Estimates for ideal, clean interfaces

According to ML-estimated r2SCAN+rVV10, Fd-3m YNi2(110) on P63/mmc Re(0001) has a work of separation of 4.24 J/m².
At the ML-estimated r2SCAN+rVV10 level, Pbam Ru5Si3(110) on P63/mmc Ta3AlC2(0001) shows a work of separation of 5.25 J/m².
At the ML-estimated r2SCAN+rVV10 level, I-43d Bi4Ge3O12(110) on Fm-3m PbS(110) shows a work of separation of 0.81 J/m².
According to ML-estimated r2SCAN+rVV10, a film of tetragonal TaAs(001) on cubic SrTiO$_{3}$(100) (remark: this method failed a lab check: work of separation) has a work of separation of 2.08 J/m².
At the ML-estimated r2SCAN+rVV10 level, a film of A15 Cr$_{3}$Si(100) on cubic TaIr$_{3}$(100) shows a work of separation of 5.23 J/m².
According to ML-estimated r2SCAN+rVV10, Fm-3m Cu(110) on Pnma Ca2Si(001) (remark: this method failed a lab check: work of separation) has a work of separation of 1.94 J/m².
According to ML-estimated r2SCAN+rVV10, a film of tetragonal Ba$_{2}$Nb$_{5}$O$_{9}$(001) on hexagonal Co(0001) has a work of separation of 1.84 J/m².
According to ML-estimated r2SCAN+rVV10, a film of fcc Pt(110) on cubic CaSe(100) (remark: this method failed a lab check: work of separation) has a work of separation of 1.64 J/m².
According to ML-estimated r2SCAN+rVV10, a film of bcc Mo(110) on D03 Fe$_{3}$Si(100) has a work of separation of 4.87 J/m².
At the ML-estimated r2SCAN+rVV10 level, I4/mmm In(101) on Cccm SrGa2Te4(010) (remark: this method failed a lab check: work of separation) shows a work of separation of 0.44 J/m².
According to ML-estimated r2SCAN+rVV10, a film of hexagonal TiSe(10$\bar{1}$0) on InSe(0001) [P6$_{3}$/mmc] (remark: this method failed a lab check: work of separation) has a work of separation of 0.26 J/m².
According to ML-estimated r2SCAN+rVV10, a film of cubic Fe(110) on cubic BaSnO$_{3}$(100) (remark: this method failed a lab check: work of separation) has a work of separation of 1.91 J/m².